# Predictions of a model fitted to DFT

[ML-r²SCAN+rVV10] BiTe [Cmc21], (010) surface: E_vac − E_VBM = 4.79 eV
[ML-r²SCAN on a learned potential's paths] TiCrSi [#189], migration of the silicon vacancy, path: the easiest: diffusion energy barrier = 1.30 eV
[ML-HSE06+SOC] Zn0.3125Mg0.6875S0.0625Se0.9375/Al0.4375In0.5625As grown on InP(001) (remark: this method failed a lab check): conduction band offset (second layer relative to the first layer) = -0.39 eV
[ML-r²SCAN] TmRh3B [Pm-3m]: shear modulus = 100 GPa
[ML-r²SCAN] CaBi2O6 [P63/mcm], (10-10) surface, from the bulk band edges: E_vac − E_VBM = 7.61 eV
[ML-r²SCAN+rVV10 with HSE06 band edges] NaTaO3(001)–Pt(001) interface: n-type Schottky barrier = 0.96 eV
[ML-r²SCAN] (001)-oriented BiNdCrRuO6 surface [#4] (remark: 4f levels left out): E_vac − E_VBM = 3.80 eV
[ML-r²SCAN on a learned potential's paths] Mn7Si8GeO32 [C2], O migration by the vacancy mechanism, charge: -2, path: the easiest: diffusion energy barrier = 1.20 eV
[ML-HSE06+SOC] AlP0.4375As0.5625/GaP0.0625As0.9375 grown on InP(001) (remark: this method failed a lab check): valence band offset (first layer relative to the second layer) = -0.65 eV
[ML-HSE] ordered K0.5Rb0.5VO3 [#132], Cl_O center (remark: further charges may be stable): (0/+) thermodynamic transition level above the valence band edge = 2.38 eV
[ML-r²SCAN+rVV10] amorphous Ge21Sb17Te42Se20 (remark: a learned potential made the glass): Young's modulus = 20.3 GPa
[ML-r²SCAN with HSE06 band edges] Zn2SnO4 [P4122], In on Sn's site, in the growth that favours it most (remark: further charges may be stable): formation energy for E_F in the middle of the band gap = 1.27 eV